Estimated by a model fitted to DFT

formula	functional	remark	ideal work of separation [J m-2]
tantalum arsenide (101) [I4_1md]/calcium telluride (100) [Fm-3m] interface	ML-predicted r2SCAN+rVV10	this method failed a lab check: work of separation	0.65
zirconium digermanide (010) [Cmcm]/molybdenum dioxide (001) [P4_2/mnm] interface	ML-predicted r2SCAN+rVV10	-	2.42
interface between nickel (111) and palladium monosilicide (011)	ML-predicted r2SCAN+rVV10	this method has passed no lab check, and failed one on pairs that react	3.63
Ti6O (10-10) [P-31c]/calcium magnesium nitride (0001) [P-3m1] interface	ML-predicted r2SCAN+rVV10	this method failed a lab check: work of separation	2.27
nickel monoboride (010) [Cmcm]/discandium carbide (0001) [P-3m1] interface	ML-predicted r2SCAN+rVV10	-	3.69
LaRh2 (100) [Fd-3m]/trinickel diselenide (11-20) [R32] interface	ML-predicted r2SCAN+rVV10	-	2.88
tungsten ditelluride (001) [Pmn2_1]/lanthanum fluoride selenide (0001) [P6_3/mmc] interface	ML-predicted r2SCAN+rVV10	this method failed a lab check: work of separation	0.3
V3Sb (110) [Pm-3n]/magnesium tungstate (010) [P2/c] interface	ML-predicted r2SCAN+rVV10	this method failed a lab check: work of separation	1.97
copper dialuminide (101) [I4/mcm]/diplatinum silicide (100) [I4/mmm] interface	ML-predicted r2SCAN+rVV10	-	3.1
CuAu(101) on Nb-ended NbB2(0001) (aluminium diboride structure)	ML-predicted r2SCAN+rVV10	this method has passed no lab check, and failed one on pairs that react	4.02
LuIr2 (111) [Fd-3m]/Cu3Au (110) [Pm-3m] interface	ML-predicted r2SCAN+rVV10	-	3.47
silver aluminum telluride (103) [I-42d]/tungsten disulfide (0001) [P6_3/mmc] interface	ML-predicted r2SCAN+rVV10	-	0.22